Estimated by a model fitted to DFT

crystal	symmetry	case	method	remark	result
wurtzite AlN	P63mc	Si on Al's site next to Zn on Al's site	surrogate HSE06	-	Fermi-level-dependent binding energy at mid-gap 0.64 eV
2H-MoS2	P63/mmc	extra Li atom between lattice sites next to H at an interstitial site	estimated HSE06	shallow levels aren't counted	transition level above valence band (+2/0) 0.44 eV
HfZrO4	-	Cu_int carrying total charge +2, ordered ferroelectric	ML-estimated HSE06	-	diffusion barrier 1.75 eV
monoclinic HfO2	-	N_i(-3)	surrogate HSE06	-	energy barrier for diffusion (excluding formation) 2.32 eV
zinc-blende InP	F-43m	Li on In's site next to Ta on In's site	estimated HSE06	-	binding energy (positive if they attract) (Fermi level at mid-gap) 1.2 eV
baddeleyite (ZrO2)	-	Li at a site normally held by Zr paired with one La atom in place of a host Zr atom at nearest-neighbour distance	ML-estimated HSE06	-	binding energy for all-neutral constituents 1.47 eV
4H-SiC	-	Au-on-C substitution adjacent to an interstitial H atom	surrogate HSE06	-	binding energy of the complex formed via Au_C(0) + H_i(+1) → Au_C–H_i(+1) 1.33 eV
TiO2	-	Cr on interstitial sites carrying total charge +1, rutile	estimated HSE06	-	migration barrier 1.19 eV
MgO	-	mobile interstitial C [+2], rock-salt	estimated HSE06	-	migration barrier 2.34 eV
GaN	P63mc	F hopping via vacancies, wurtzite, on N's site, paired with a vacancy of N, charge +1	estimated HSE06	-	kinetic barrier to long-range diffusion 4.08 eV
zinc-blende GaP	-	N replacing a P atom beside F in place of one P atom	estimated HSE06	shallow levels aren't counted	+2/+1 level, VBM-referenced 0.88 eV
Sc2O3	-	Pd interstitial with charge +2, bixbyite	ML-r2SCAN	-	migration barrier 1.89 eV